Estimated by a model fitted to DFT

- film of tetragonal TaO2(100) on rhombohedral Sb(0001): ML-predicted r2SCAN+rVV10 ideal work of separation (W_sep) 0.25 J/m²
- Pm-3m NbO(110) on C2/m CuAl(001): ML-predicted r2SCAN+rVV10 ideal work of separation (W_sep) 2.53 J/m²
- film of tetragonal TaMoN(001) on tetragonal HfH2(112): ML-predicted r2SCAN+rVV10 ideal work of separation (W_sep) 2.13 J/m²
- film of monoclinic Ta6S(100) on cubic GaP(110): ML-predicted r2SCAN+rVV10 (remark: this method failed a lab check: work of separation) ideal work of separation (W_sep) 2.33 J/m²
- I4/mcm Mo5Si3(101) on P-3m1 SrMg2Bi2(0001): ML-predicted r2SCAN+rVV10 (remark: this method failed a lab check: work of separation) ideal work of separation (W_sep) 1.69 J/m²
- film of tetragonal WB(001) on orthorhombic Pd3S(111): ML-predicted r2SCAN+rVV10 ideal work of separation (W_sep) 3.67 J/m²
- Pca21 PtGeSe(100) on I4/mmm Ba3In2O6(001): ML-predicted r2SCAN+rVV10 ideal work of separation (W_sep) 1.11 J/m²
- film of β-TeO3(01-12) on pyroxene-type BiGaO3(100): ML-predicted r2SCAN+rVV10 ideal work of separation (W_sep) 2.33 J/m²